Predictions of a model fitted to DFT

With an ML model of a dielectric-dependent hybrid+SOC, we obtain for Ba0.5Ca0.5SnO3/BaGeO3 on PbZrO3(001) (remark: this method failed a lab check) a CBM of the second layer relative to the first layer of -1.4 eV.
With an ML model of a dielectric-dependent hybrid+SOC, we obtain for CaSnO3/BiAl0.5Sc0.5O3 on GdScO3(001) (remark: this method failed a lab check) a CBM of the second layer relative to the first layer of -0.1 eV.
Calculations on the Ba<sub>0.5</sub>Ca<sub>0.5</sub>Hf<sub>0.25</sub>Sn<sub>0.75</sub>O<sub>3</sub>/Ba<sub>0.5</sub>Sr<sub>0.5</sub>Zr<sub>0.25</sub>Sn<sub>0.75</sub>O<sub>3</sub> interface, strained to KNbO<sub>3</sub> (001) with an ML model of a dielectric-dependent hybrid+SOC (remark: this method failed a lab check) yield a CBM of the second layer relative to the first layer of 0.2 eV.
With an ML model of a dielectric-dependent hybrid+SOC, we obtain for β-Al1.25In0.25Ga0.5O3/β-Al1.5In0.5O3 on β-Al0.5Ga1.5O3(010) (remark: this method failed a lab check) a CBM of the second layer relative to the first layer of 0.0 eV.
With an ML model of a dielectric-dependent hybrid+SOC, we obtain for La0.5Y0.5Sc0.75Lu0.25O3/LaGa0.5Y0.5O3 on BaSnO3(001) (remark: this method failed a lab check) a CBM of the second layer relative to the first layer of 0.4 eV.
With an ML model of a dielectric-dependent hybrid+SOC, we obtain for the strontium hafnate/Sr<sub>x</sub>Pb<sub>1−x</sub>TiO<sub>3</sub> (x = 0.5) interface, strained to SrTiO<sub>3</sub> (001) (remark: this method failed a lab check) a CBM of the second layer relative to the first layer of -2.3 eV.
Calculations on PbGeO3/Ca0.5Pb0.5Hf0.25Ge0.75O3 on YScO3(001) with an ML model of a dielectric-dependent hybrid+SOC (remark: this method failed a lab check) yield a CBM of the second layer relative to the first layer of 2.7 eV.
Calculations on the potassium niobate/LaAl<sub>x</sub>Lu<sub>1−x</sub>O<sub>3</sub> (x = 0.5) interface, strained to BiIn<sub>0.75</sub>Lu<sub>0.25</sub>O<sub>3</sub> (001) with an ML model of a dielectric-dependent hybrid+SOC (remark: this method failed a lab check) yield a CBM of the second layer relative to the first layer of 3.5 eV.